Mg3RhCu2 (C2/m) by ML-r²SCAN, quasi-harmonic to first order => mean linear thermal expansion at 300 K by r2SCAN 16 10⁻⁶/K
Ba3Si23 (Pm-3n) by ML-r²SCAN, quasi-harmonic to first order => mean linear thermal expansion at 300 K by r2SCAN 10 10⁻⁶/K
FeCrMn (Cm) by ML-r²SCAN, quasi-harmonic to first order => mean linear thermal expansion at 300 K by r2SCAN 14 10⁻⁶/K
C15b MgNi4La by ML-r2SCAN meta-GGA => mean linear thermal expansion at 300 K 13 ppm/K
W2Gd2O9 (P42/mnm) by ML-r²SCAN, quasi-harmonic to first order => mean linear thermal expansion at 300 K by r2SCAN 5 10⁻⁶/K
yttrium oxyborate (R-3m) by ML-r²SCAN, quasi-harmonic to first order => mean linear thermal expansion at 300 K by r2SCAN 8 10⁻⁶/K
Bi3GaAl2P6 (Cc) by ML-r2SCAN meta-GGA => mean linear thermal expansion at 300 K 6 ppm/K
BeZn3S4 (I-42m) by ML-r²SCAN+rVV10, quasi-harmonic to first order => mean linear thermal expansion at 300 K by r2SCAN 7 10⁻⁶/K